Properties predicted by machine learning for real and hypothetical materials (not calculations).

ML-r²SCAN gives largely disordered Au3Ca on amorphous Al2O3 (remark: a learned potential made the glass; this method failed a lab check) an effective work function of 3.98 eV.
ML-r²SCAN gives RuHf on amorphous HfSiO4 (remark: a learned potential made the glass; this method failed a lab check) an effective work function of 4.09 eV.
ML-r²SCAN predicts that Ta3Tl on amorphous HfSiO4 (remark: a learned potential made the glass; this method failed a lab check) has an effective work function of 4.23 eV.
ML-r²SCAN predicts that crystalline Ta3HfC4 on amorphous Al2O3 (remark: a learned potential made the glass; this method failed a lab check) has an effective work function of 3.79 eV.
ML-r²SCAN predicts that a largely disordered Mg3W gate on a-ZrO2 (remark: a learned potential made the glass; this method failed a lab check) has an effective work function of 3.53 eV.
ML-r²SCAN predicts that largely disordered In3Mo on amorphous ZrO2 (remark: a learned potential made the glass; this method failed a lab check) has an effective work function of 4.01 eV.
ML-r²SCAN gives a Pt3Co gate on a-SiO2 (remark: a learned potential made the glass; this method failed a lab check) an effective work function of 5.04 eV.
ML-r²SCAN gives an In3Ru gate on a-Al2O3 (remark: a learned potential made the glass; this method failed a lab check) an effective work function of 3.95 eV.
ML-r²SCAN predicts that Cu3Ni on amorphous ZrO2 (remark: a learned potential made the glass; this method failed a lab check) has an effective work function of 4.16 eV.
ML-r²SCAN gives AlY on amorphous HfO2 (remark: a learned potential made the glass; this method failed a lab check) an effective work function of 3.31 eV.
ML-r²SCAN predicts that crystalline TaAlN2 on amorphous SiO2 (remark: a learned potential made the glass; this method failed a lab check) has an effective work function of 4.01 eV.
ML-r²SCAN predicts that a crystalline HfC gate on a-SiO2 (remark: a learned potential made the glass; this method failed a lab check) has an effective work function of 4.30 eV.
ML-r²SCAN gives largely disordered Lu on amorphous ZrO2 (remark: a learned potential made the glass; this method failed a lab check) an effective work function of 3.54 eV.
ML-r²SCAN gives a VCo gate on a-Al2O3 (remark: a learned potential made the glass; this method failed a lab check) an effective work function of 4.05 eV.
ML-r²SCAN predicts that Ti3Pt on amorphous HfSiO4 with 7 O/nm² between them (remark: a learned potential made the glass; this method failed a lab check) has an effective work function of 4.11 eV.
ML-r²SCAN predicts that a Ru3Mo gate on a-ZrO2 (remark: a learned potential made the glass; this method failed a lab check) has an effective work function of 4.36 eV.
ML-r²SCAN predicts that a Mo3Ir gate on a-HfO2, with 4.5 O/nm² at the interface (remark: a learned potential made the glass; this method failed a lab check) has an effective work function of 4.46 eV.
ML-r²SCAN gives CdAl on amorphous Al2O3 (remark: a learned potential made the glass; this method failed a lab check) an effective work function of 3.68 eV.
ML-r²SCAN gives crystalline V on amorphous HfSiO4 with 4.5 O/nm² between them (remark: a learned potential made the glass; this method failed a lab check) an effective work function of 4.13 eV.
ML-r²SCAN gives a V3Mn gate on a-Al2O3 (remark: a learned potential made the glass; this method failed a lab check) an effective work function of 3.90 eV.
ML-r²SCAN predicts that a Pd3Rh gate on a-Al2O3 (remark: a learned potential made the glass; this method failed a lab check) has an effective work function of 4.96 eV.
ML-r²SCAN gives a Zn3Cd gate on a-HfO2 (remark: a learned potential made the glass; this method failed a lab check) an effective work function of 3.77 eV.
ML-r²SCAN gives Ag3Al on amorphous Al2O3 (remark: a learned potential made the glass; this method failed a lab check) an effective work function of 3.96 eV.
ML-r²SCAN gives crystalline Y on amorphous ZrO2 (remark: a learned potential made the glass; this method failed a lab check) an effective work function of 3.51 eV.